Rough figures, taken from calculations and perturbed at random

[approximate HSE06] InGaZnO4 in P2/m, Zn substituting for Ga beside Li at a Zn site, an ordered alloy: ε(+1/0) measured down from the conduction band edge = 2.59 eV
[approximate HSE06] β-Si3N4, O on N's site next to O on N's site: +2/0 thermodynamic level below the CBM = 2.81 eV
[approximate HSE06] MgO in Fm-3m, nearest-neighbour pair of Sc substituting for Mg and Sc on the Mg sublattice: +1/0 level below the conduction band minimum = 0.75 eV
[approximate HSE06] quartz-type GeO2, nearest-neighbor pair of F on the O site and a F_O substitution: E_C − ε(+2/0) = 2.36 eV
[approximate HSE06] h-BN, Al-on-B substitution adjacent to one Be atom in place of a host B atom: distance of the +1/0 level below the conduction band = 5.86 eV
[approximate HSE06] alpha-quartz SiO2, B on Si's site next to B on Si's site (remark: the host may rearrange around B_Si–B_Si(0)): 0/-1 transition level relative to the CBM (downward) = 4.54 eV
[approximate HSE06] β-Ga2O3, nearest-neighbor pair of a vacant O site and Li at a Ga site: distance of the +2/+1 level below the conduction band = 3.5 eV
[approximate HSE06] C-type Sc2O3, Zr_Sc-H_i complex: depth of the 0/-2 level below the CBM = 0.34 eV
[approximate HSE06] diamond cubic Si in Fd-3m, single S atom replacing Si with one Al atom in place of a host Si atom as its nearest neighbour (remark: at or just beyond a band edge in HSE06): E_C − ε(0/-1) = 0.3 eV